Estimated by a model fitted to DFT

{"compound": "zinc blende gallium monoarsenide", "space_group": "F-43m", "system": "sodium substitutional on gallium next to interstitial vanadium", "method": "ML-HSE", "remark": "shallow levels aren't counted", "ε(1+/0) − E_v [eV]": 0.09}
{"compound": "zinc blende SiGe", "space_group": "F-43m", "system": "antimony substitutional on silicon next to interstitial copper, ordered alloy phase", "method": "ML-predicted HSE", "E_b (isolated defects minus complex) for n-type limit, E_F = E_c [eV]": 0.53}
{"compound": "monoclinic InGaZnO4 (indium gallium zinc oxide)", "space_group": "P2/m", "system": "lithium substitutional on indium next to a magnesium substitutional on zinc, ordered alloy phase", "method": "ML-estimated HSE", "E_b (isolated defects minus complex) for Li_In′′ + Mg_Zn^× → (Li_In–Mg_Zn)′′ [eV]": 0.03}
{"compound": "θ-aluminium oxide", "space_group": "C2/m", "system": "hafnium substitutional on aluminum next to interstitial sodium", "method": "surrogate HSE", "E_b (isolated defects minus complex) for Hf_Al′ + Na_i′ → (Hf_Al–Na_i)′′ [eV]": 0.83}
{"compound": "monoclinic ZrO2 (zirconium oxide)", "space_group": "P2_1/c", "system": "rhenium interstitial migration, monoclinic, q = +1", "method": "ML-estimated r²SCAN", "migration barrier [eV]": 3.13}
{"compound": "zinc blende indium monophosphide", "space_group": "F-43m", "system": "potassium substitutional on indium next to a manganese substitutional on indium", "method": "ML-estimated HSE", "E_b (isolated defects minus complex) for K_In^× + Mn_In^• → (K_In–Mn_In)^• [eV]": 0.62}
{"compound": "wurtzite aluminium nitride", "system": "lanthanum substitutional on aluminum next to a tellurium substitutional on nitrogen", "method": "surrogate HSE", "remark": "shallow levels aren't counted", "E_c − ε(4+/3+) [eV]": 5.55}
{"compound": "rutile titanium(IV) oxide", "space_group": "P4_2/mnm", "system": "tantalum substitutional on titanium next to interstitial hydrogen", "method": "ML-HSE", "E_b (isolated defects minus complex) for Ta_Ti^× + H_i^× → (Ta_Ti–H_i)^× [eV]": 0.05}